Compound  Symmetry  Case  Functional  Remark  Result
Mg₆Co₂Ga  P1̄, No. 2  -  ML-r²SCAN  -  free-carrier plasma frequency 3.05 eV
LaY₂Ag₃Te₂O₄  C2/c, No. 15  -  ML-r2SCAN+rVV10  -  effective mass of a hole (m*h) 0.56 m_0
Ga₀.₇₅In₀.₂₅N/Ga₀.₂₅Al₀.₇₅N heterostructure, coherently strained to (0001)-oriented In₀.₂₅Ga₀.₇₅N  -  -  ML-HSE06+SOC  this method failed a lab check  ΔEv (first layer relative to the second layer) 0.41 eV
SrGe₀.₂₅Ti₀.₇₅O₃/Sr₀.₅Ba₀.₅TiO₃ heterostructure, coherently strained to (001)-oriented Ba₀.₅Sr₀.₅TiO₃  -  -  an ML model of a dielectric-dependent hybrid+SOC  this method failed a lab check  ΔEv (first layer relative to the second layer) -0.11 eV
Ag2BeGeTe4  I-4  Be and Ge on each other's sites, charge: 0  ML-r2SCAN+rVV10  -  close anti-site pair energy 0.69 eV
BaAg2VF8  P2/m  -  ML-r2SCAN+U  -  electron effective mass 20.2 m_0
TiPt on amorphous HfSiO4  -  -  ML-r²SCAN  a learned potential made the glass; this method failed a lab check  metal gate effective work function 4.14 eV
Pt (110)/1L antimonene contact  -  -  ML-r2SCAN+rVV10 with HSE06 band edges  this method failed a lab check  Schottky barrier to the conduction band 0.96 eV